Machine-learning estimates, not calculations

estimated HSE06 gives C on N's site next to K on Ga's site in wurtzite GaN (P63mc) a binding energy (positive if they attract) (C_N(-1) + K_Ga(0) → C_N–K_Ga(-1)) of 0.84 eV.
ML-HSE06 predicts that Be on C's site next to interstitial K in 4H-SiC (P63mc) has a binding energy (positive if they attract) (Be_C(-1) + K_i(+1) → Be_C–K_i(0)) of 1.18 eV.
ML-HSE06 predicts that a pair made of substitutional rhenium on the hafnium site and substitutional boron on the hafnium site (Re$_{\mathrm{Hf}}$–B$_{\mathrm{Hf}}$) in m-HfO$_{2}$ has a binding energy (positive if they attract) (between neutral defects) of 3.31 eV.
estimated HSE06 predicts that a pair made of interstitial chromium and substitutional sodium on the silicon site (Cr$_{\mathrm{i}}$–Na$_{\mathrm{Si}}$) in alpha-quartz SiO$_{2}$ (No. 154) has a binding energy (positive if they attract) (between neutral defects) of 7.18 eV.
surrogate HSE06 gives a pair made of substitutional phosphorus on the oxygen site and substitutional boron on the zirconium site (P$_{\mathrm{O}}$–B$_{\mathrm{Zr}}$) in m-ZrO$_{2}$ a binding energy (positive if they attract) (between neutral defects) of 4.06 eV.